Zr4W3Ru9 (Pm-3m) | ML-r2SCAN meta-GGA | cohesive energy Ec 6.8 eV per atom